Properties predicted by machine learning for known or invented materials:

[ML-r2SCAN+rVV10] BaAu2La [Fm-3m], (331) surface: vacuum work function = 2.56 eV
[ML-r²SCAN] tetragonal Sc2Ir12Sn7 [P4mm, #99]: intrinsic resistivity at 300 K = 37.4 μΩ cm
[ML-r2SCAN+rVV10] amorphous Ti0.7Ta0.3O2.15 (remark: a learned potential made the glass): modulus of elasticity = 110 GPa
[ML-r2SCAN+rVV10] orthorhombic RbY3O5(103) surface [Pnma, #62]: ionization potential (IP) = 4.45 eV
[ML-r2SCAN+rVV10 with HSE06 band edges] film of tetragonal AlGaAs2(100) [zincblende (110)] on hexagonal AlN(11-20): hole barrier from AlGaAs2 into AlN = 2.30 eV
[ML-r2SCAN with HSE06's shift] amorphous Ge0.26As0.12Se0.34S0.28 (remark: a learned potential made the glass; this method failed a lab check): estimated optical band gap (Tauc) = 1.77 eV
[ML-HSE06] stillwellite-type PbBPO5 (remark: without LO-TO splitting): highest-frequency Γ mode without LO–TO splitting = 1247 1/cm
[ML-r2SCAN+rVV10] Ca3Pb4Se8 [C2]: G-modulus = 24.8 GPa